The (100) surface of Sc2Pd2Al (space group C2/c) was studied in ML-r²SCAN, where its surface energy σ equals 1.47 J/m².
Sc at infinite dilution in fcc copper was studied in ML-r²SCAN, where its solution enthalpy referenced to the pure solute element equals 0.03 eV.
Within ML-r²SCAN+rVV10, Sr2Mg2Sb3AuF4 (space group P4/nmm) is found to have a rigidity modulus of 26.9 GPa.
Hf5Ge3(10-10) with a Ni3S2(01-12) overlayer was studied in ML-r²SCAN+rVV10 (remark: this method failed a lab check), where its ideal work of separation equals 3.93 J/m².
Within an ML model of a dielectric-dependent hybrid + spin-orbit coupling, the NaTaO3/KNbO3 heterojunction grown on NdGaO3(001) (remark: this method failed a lab check) is found to have a barrier height for electrons going from NaTaO3 to KNbO3 of -1.19 eV.
the GaSb/In0.3125Al0.6875As0.5625Sb0.4375 heterojunction grown on InP(001) was studied in ML-HSE06 + spin-orbit coupling (remark: this method failed a lab check), where its barrier height for holes going from GaSb to In0.3125Al0.6875As0.5625Sb0.4375 equals 0.72 eV.
Within ML-r²SCAN+rVV10, 2L-ThTe3 (remark: this method failed a lab check) is found to have a W_sep of 0.294 J/m².
melt-quenched amorphous W0.62Nb0.22Ti0.16O2.73 was studied in ML-r²SCAN+rVV10 (remark: a learned potential made the glass), where its mass per unit volume equals 4.86 g/cm^3.